# Approximate values from a learned model for possibly hypothetical materials

crystal	symmetry	method	ħω_p [eV]
PdNiTiHf	No. 216	ML-r²SCAN	4.35